{"compound": "SrZrxHf1−xO3 (x = 0.75)/Sr0.5Pb0.5Hf0.75Ti0.25O3 heterojunction grown on Y0.5Bi0.5ScO3(001)", "method": "an ML model of a dielectric-dependent hybrid with spin–orbit coupling", "remark": "this method failed a lab check", "electron barrier from the first layer into the second [eV]": -1.1}
{"compound": "Rb2SiI6", "space_group": "I4/mmm", "system": "temp. 300 K", "method": "ML-r²SCAN+rVV10", "isotopically pure lattice thermal conductivity [W/(m K)]": 0.3}
{"compound": "MnCu2BTe4", "space_group": "I-42m", "method": "ML-r²SCAN+rVV10", "bulk modulus [GPa]": 60}
{"compound": "Sr2ZnCo3NiO10", "space_group": "P21/c", "method": "ML-r²SCAN+U", "remark": "without LO-TO splitting", "highest zone-center phonon [cm-1]": 674}
{"compound": "(10-12)-oriented BaIn2O4 surface", "space_group": "P63/mmc", "method": "ML-r²SCAN+U", "surface energy [J/m2]": 1.0}
{"compound": "CuNb2O6", "space_group": "C2", "method": "ML-DFT-r2SCAN", "predicted band gap [eV]": 1.1}
{"compound": "Ga7RuVO8", "space_group": "F-43m", "method": "ML-DFT-r2SCAN", "formation energy [eV/atom]": -1.7}
{"compound": "LiXeF9", "space_group": "I4/m", "method": "ML-r²SCAN+rVV10", "formation energy [eV/atom]": -0.9}